Learned estimates of DFT results for materials that may not exist:

ML-r2SCAN+U run on IrCr₂GaO₆ in R3 finished: ΔE to next CB (same spin) = 0.2 eV
ML-r2SCAN+rVV10 run on TaRb₂SeCl₅ in I4mm finished: electron effective mass in the ab plane = 1.6 m₀
ML-r2SCAN+U and PBEsol+U run on TaAl₂O₅ in Pnnm finished: sub-bandgap reflectance = 0.12
ML-DFT (r2SCAN) run on GaAuBaSe₃ in P4/n, temperature: 300 K finished: median heat-carrier MFP = 12 nm
ML-DFT (r2SCAN) run on Te14VGa in P4/mmm finished: longitudinal speed of sound = 2.9 km s⁻¹
ML-DFT (r2SCAN) run on AlNaK₂H₆ in P-1 finished: sub-bandgap reflectance = 0.07
ML-DFT (r2SCAN) run on RuNiAlMn in P3m1 finished: reflectance dip wavelength = 472 nm
ML-r2SCAN+U shifted to the HSE06 gap run on Mg₂GePb₃O₄F₁₂ in P1 finished: Δn at 589 nm = 0.13